Q: What does ML-r2SCAN give for Fe6YZn6 [Immm, No. 71]?
A: The ρλ along the worst axis is 21.7 ×10⁻¹⁶ Ω m².

Task: estimate the ML-r2SCAN result for CuHgMn2 [Fm-3m, No. 225].
Answer: imaginary dielectric function ε_2 (interband only) at 3 eV 11.6